Calculated results with some random noise added

Compound; Symmetry; Case; Functional; Remark; Result
4H-SiC; P63mc; F atom occupying a C lattice site next to a F interstitial defect; approximate HSE; -; (1+/2+) thermodynamic transition level above the valence band edge 2.63 eV
zincblende GaAs; F-43m; C atom occupying an As lattice site next to the Ga vacancy; approximate HSE; "C_As–v_Ga(0) can rearrange into a lower defect; the host may rearrange around C_As–v_Ga(0); C_As–v_Ga can rearrange into a lower defect"; (1−/0) thermodynamic transition level below the conduction band edge 1.43 eV
zincblende ZnTe; F-43m; Al diffusing interstitially, 3+ charge state; approximate r²SCAN; In r2SCAN a form with the displaced host atom further from the guest, or the host further rearranged, lies up to 0.5 eV below the lowest compact form; E_mig for 3D diffusion 0.78 eV
wurtzite AlN; P63mc; Sc atom occupying an Al lattice site next to a Sc atom occupying an Al lattice site; approximate HSE; -; association energy for Sc_{Al}⁰ + Sc_{Al}⁰ + e⁻ → (Sc_{Al}-Sc_{Al})¹⁻ (energy released on pairing) 0.36 eV
wurtzite BeO; P63mc; Mg diffusing interstitially, 2+ charge state; approximate r²SCAN; In r2SCAN a form with the displaced host atom further from the guest, or the host further rearranged, lies up to 0.2 eV below the lowest compact form; migration energy barrier Em parallel to the (0 0 1) plane 0.72 eV
alpha-quartz SiO2; P3221; C on Si's site next to N on O's site; approximate HSE; -; association energy for C_{Si}⁰ + N_{O}¹⁻ → (C_{Si}-N_{O})¹⁻ (energy released on pairing) 0.43 eV
zinc-blende InP; F-43m; Sn on In's site next to interstitial H; approximate HSE; -; association energy for Sn_{In}¹⁺ + H_{i}¹⁺ → (Sn_{In}-H_{i})²⁺ (energy released on pairing) -0.14 eV
monoclinic HfO2; P21/c; C atom occupying an O lattice site next to a S atom occupying an O lattice site; approximate HSE; a level of C_O–S_O may be missing; association energy for C_{O}⁰ + S_{O}⁰ → (C_{O}-S_{O})⁰ (energy released on pairing) 2.13 eV